Calculated results with some random noise added

h-BN, complex formed by a beryllium-on-boron substitution and a boron vacancy defect (BeB–VB) by approximate HSE (remark: Be_B–v_B can rearrange into a lower defect) → transition level ε(-/2-) measured from the VBM 3.18 eV
diamond cubic Si in Fd-3m, Ga on Si's site next to interstitial Ni by approximate HSE → binding energy E$_{b}$ for (Ga$_\text{Si}$-Ni$_\text{i}$)$^{-}$ formed from Ga$_\text{Si}^{-}$ + Ni$_\text{i}^{0}$ (positive = bound) -0.06 eV
ZnSe, complex formed by a lithium-on-zinc substitution and a zinc vacancy defect (LiZn–VZn) by approximate HSE (remark: Li_Zn–v_Zn can rearrange into a lower defect) → transition level ε(-/2-) measured from the VBM 1.05 eV
alpha-Al$_{2}$O$_{3}$ in R-3c, complex formed by a calcium-on-aluminum substitution and a silicon-on-aluminum substitution (CaAl–SiAl) by approximate HSE → binding energy E$_{b}$ for (Ca$_\text{Al}$-Si$_\text{Al}$)$^{2+}$ formed from Ca$_\text{Al}^{+}$ + Si$_\text{Al}^{+}$ (positive = bound) -0.47 eV
m-HfO$_{2}$, complex formed by a titanium-on-hafnium substitution and nitrogen at an interstitial site (Ti$_\text{Hf}$–N$_\text{i}$) by approximate HSE (remark: Ti_Hf–N_i(-3) can rearrange into a lower defect; a lower state of Ti_Hf–N_i(-4) may be missing; Ti_Hf–N_i can rearrange into a lower defect) → transition level ε(3-/4-) measured from the VBM 5.2 eV
rhombohedral perovskite AlLaO$_{3}$, complex formed by a calcium-on-lanthanum substitution and hydrogen at an interstitial site (Ca$_\text{La}$–H$_\text{i}$) by approximate HSE → binding energy E$_{b}$ for (Ca$_\text{La}$-H$_\text{i}$)$^{0}$ formed from Ca$_\text{La}^{-}$ + H$_\text{i}^{+}$ (positive = bound) 0.63 eV
HfZrO4 in Pc, Ga on Hf's site next to Y on Zr's site, an ordered alloy by approximate HSE (remark: Ga_Hf–Y_Zr(-4) can rearrange into a lower defect; some electrons of Ga_Hf–Y_Zr(-4) may be the host's own; the host may rearrange around Ga_Hf–Y_Zr(-4); some electrons of Ga_Hf(-3) may be the host's own; the host may rearrange around Ga_Hf(-3)) → binding energy E$_{b}$ for (Ga$_\text{Hf}$-Y$_\text{Zr}$)$^{4-}$ formed from Ga$_\text{Hf}^{3-}$ + Y$_\text{Zr}^{-}$ (positive = bound) -0.62 eV
GaN, complex formed by a lithium-on-gallium substitution and fluorine at an interstitial site (Li$_\text{Ga}$–F$_\text{i}$) by approximate HSE (remark: Li_Ga–F_i(0) can rearrange into a lower defect; Li_Ga–F_i can rearrange into a lower defect; F_i can rearrange into a lower defect) → binding energy E$_{b}$ for (Li$_\text{Ga}$-F$_\text{i}$)$^{0}$ formed from Li$_\text{Ga}^{-}$ + F$_\text{i}^{+}$ (positive = bound) 2.64 eV
4H-SiC in P63mc, F on C's site next to Si on C's site by approximate HSE → binding energy E$_{b}$ for Fermi level in the middle of the gap (positive = bound) 1.42 eV
2H-MoS2 in P63/mmc, C on S's site next to Re on Mo's site by approximate HSE → transition level ε(+/0) measured from the VBM 0.19 eV
YOF in R-3m, Si migration by the vacancy mechanism, rhombohedral, on Y's site, paired with a vacancy of Y, charge -2 by approximate HSE → migration energy in the (0 0 1) plane 2.52 eV
rutile GeO$_{2}$ in P4$_{2}$/mnm, complex formed by an aluminum-on-germanium substitution and an aluminum-on-germanium substitution (AlGe–AlGe) by approximate HSE → binding energy E$_{b}$ for Fermi level in the middle of the gap (positive = bound) -0.16 eV
wurtzite AlN in P63mc, S on N's site next to Zr on Al's site by approximate HSE → binding energy E$_{b}$ for (S$_\text{N}$-Zr$_\text{Al}$)$^{2+}$ formed from S$_\text{N}^{+}$ + Zr$_\text{Al}^{+}$ (positive = bound) -0.54 eV
rutile SnO$_{2}$ in P4$_{2}$/mnm, interstitial helium (He$_\text{i}$) diffusion, q = 0 by approximate r²SCAN → migration barrier along [0 0 1] 0.02 eV
beta-Si$_{3}$N$_{4}$, complex formed by a nitrogen vacancy defect and hydrogen at an interstitial site (Vac$_\text{N}$–H$_\text{i}$) by approximate HSE (remark: the host may rearrange around v_N–H_i(0)) → transition level ε(0/2-) measured from the VBM 4.41 eV
monoclinic ZrO$_{2}$, complex formed by a carbon-on-oxygen substitution and a lanthanum-on-zirconium substitution (CO–LaZr) by approximate HSE (remark: the host may rearrange around C_O–La_Zr(+5); C_O–La_Zr(+5) may not be converged; C_O(+6) may not be converged) → binding energy E$_{b}$ for (C$_\text{O}$-La$_\text{Zr}$)$^{5+}$ formed from C$_\text{O}^{6+}$ + La$_\text{Zr}^{-}$ (positive = bound) 1.08 eV